Surrogate-model predictions

At the ML-estimated r²SCAN+rVV10 level, Cu$_2$CdGeSe$_4$(001) (I$\bar{4}$2m) with a ZrSiS(001) (P4/nmm) overlayer (remark: this method failed a lab check: work of separation) shows a work of separation of 0.36 J/m².

According to ML-estimated r²SCAN+rVV10, NdCd(110) (Pm$\bar{3}$m) with a HoTl(100) (Pm$\bar{3}$m) overlayer has a work of separation of 2.21 J/m².

At the ML-estimated r²SCAN+rVV10 level, Fm-3m ScSe(100) on Pnma BaCu2S2(001) (remark: this method failed a lab check: work of separation) shows a work of separation of 1.08 J/m².

At the ML-estimated r²SCAN+rVV10 level, PbBr$_2$(100) (Pnma) with a Ca$_3$PN(100) (Pm$\bar{3}$m) overlayer shows a work of separation of 1.55 J/m².

According to ML-estimated r²SCAN+rVV10, Ag$_2$O$_3$(010) (Fdd2) with a P(010) (Cmce) overlayer has a work of separation of 4.27 J/m².

According to ML-estimated r²SCAN+rVV10, C2/c BiO2(111) on P63/mmc WSe2(0001) has a work of separation of 0.4 J/m².

According to ML-estimated r²SCAN+rVV10, Ir$_2$Si(010) (Pnma) with a Cu$_2$SnTe$_3$(010) (Imm2) overlayer has a work of separation of 1.8 J/m².

At the ML-estimated r²SCAN+rVV10 level, P63mc AlN(0001)B on P63/mmc MoTe2(0001) shows a work of separation of 0.55 J/m².